Output of a DFT surrogate for real and hypothetical materials (not simulated directly)

formula  space group  system  method  remark  result
K<sub>3</sub>YSi<sub>2</sub>O<sub>7</sub>  No. 194  (10-12) surface, from the bulk band edges  ML-HSE06 hybrid DFT  -  ionisation energy 5.60 eV
film of CoAl(110) on polar orthorhombic hafnia-structured ZrO<sub>2</sub>(110)  -  -  ML-r²SCAN+rVV10 with HSE06 band edges  -  Φ<sub>Bn</sub> 1.93 eV
LaAl<sub>2</sub>C<sub>2</sub>  No. 164  -  ML-r2SCAN meta-GGA  -  intrinsic resistivity at 300 K 26.2 μΩ·cm
Y<sub>2</sub>TaNbN<sub>4</sub>O<sub>2</sub>  No. 26  -  ML-r2SCAN meta-GGA  -  bulk elastic modulus 187 GPa
MnFeB<sub>3</sub>O<sub>7</sub>  No. 176  one boron and one iron atom with their lattice sites swapped, charge: 0  ML-r2SCAN meta-GGA  -  energy cost of swapping two nearby atoms 2.92 eV
La2Pd2AsPBi2  P4mm  -  ML-r2SCAN meta-GGA  without LO-TO splitting  highest-frequency Γ mode without LO–TO splitting 238 cm^-1
Ta<sub>2</sub>PtSe<sub>2</sub>  No. 139  -  ML-r²SCAN+rVV10  -  bulk elastic modulus 75 GPa
Al<sub>8</sub>Ga  No. 139  (100) surface  ML-r2SCAN meta-GGA  -  electron work function 4.19 eV